ML estimates for real and hypothetical materials (not calculations).

crystal  space group  case  functional  remark  acceptor ionization energy (0/-1) [eV]
ordered Hg₀.₅Mg₀.₅Te  Pmn2₁  tellurium interstitial  ML-r²SCAN+rVV10 with HSE06 band edges  further charges may be stable  1.33
Al2 As4 Sr3  C2/c  chromium on the aluminum site  ML-hybrid DFT (HSE06)  further charges may be stable  0.52
Cr1 N5 Sr5  C2/m  carbon on the nitrogen site  ML-r²SCAN with HSE06 band edges  further charges may be stable  0.50
Au1 Sc1 Sn1  F-43m  iron on the scandium site  ML-hybrid DFT (HSE06)  further charges may be stable  0.00